Na2AcScTe4 [P2/m, #10], Ti(Sc), under the most favorable growth conditions for the defect; ML-r2SCAN+rVV10 with HSE06 band edges (remark: further charges may be stable); formation energy with Fermi level at valence band top (charge +1) -0.2 eV
Ca4Al2Si2O11 [C2, #5], P(Si), under the most favorable growth conditions for the defect; ML-r2SCAN with HSE06 band edges (remark: further charges may be stable); formation energy with Fermi level at valence band top (charge +1) -2.8 eV
CuAl3As2Se2 [P-4m2, #115], F(Se), under the most favorable growth conditions for the defect; ML-r2SCAN with HSE06 band edges (remark: further charges may be stable); formation energy with Fermi level at valence band top (charge +1) 1.5 eV
orthorhombic silver indium disulfide, Ge(In), under the most favorable growth conditions for the defect; ML-r2SCAN with HSE06 band edges (remark: further charges may be stable); formation energy with Fermi level at valence band top (charge +1) -0.7 eV
SiAsTe3 [R-3, #148], H(i), under the most favorable growth conditions for the defect; ML-r2SCAN+rVV10 with HSE06 band edges (remark: further charges may be stable); formation energy with Fermi level at valence band top (charge +1) 1.1 eV
Sr3Al2P4 [C2/c, #15], Pd(P), under the most favorable growth conditions for the defect; ML-r2SCAN with HSE06 band edges (remark: further charges may be stable); formation energy with Fermi level at valence band top (charge +1) 0.9 eV
CaMg3Br8 [Pm-3m, #221], V(Br), under the most favorable growth conditions for the defect; ML-r2SCAN with HSE06 band edges (remark: further charges may be stable); formation energy with Fermi level at valence band top (charge +1) -2.3 eV
Bi6HfO8(PO4)2 [C2], Pb on Bi's site, in the growth that favours it most; ML-r2SCAN with HSE06 band edges (remark: further charges may be stable); formation energy with Fermi level at valence band top (charge +1) 0.4 eV